Estimates, from a fitted model

Columns: ML-estimated C12 [GPa]; ML-estimated linear thermal expansion coefficient [10⁻⁶/K]; ML-estimated Debye temperature [kelvin]; ML-estimated atomic volume Ω [Å³ per atom]
Dy0.9Gd0.1: 25.9 10.1 170 31
PbMg0.25Nb0.75O3: 73 7.6 330 13.5
Fe0.75Mn0.25: 110 11.9 450 11.9